Calculated results with some random noise added

monoclinic HfO2 [P21/c], Sn on Hf's site next to interstitial Li by approximate hybrid DFT (HSE06) -> binding energy (positive if they attract) (Fermi level at the host's own trapped hole's level) 0.36 eV
wurtzite GaN [P6$_3$mc, hexagonal], defect pair of Li at the Ga position and C at the N position by approximate hybrid DFT (HSE06) (remark: C_N–Li_Ga(+3) can rearrange into a lower defect; C_N–Li_Ga can rearrange into a lower defect) -> transition level above valence band (+3/+1) 1.17 eV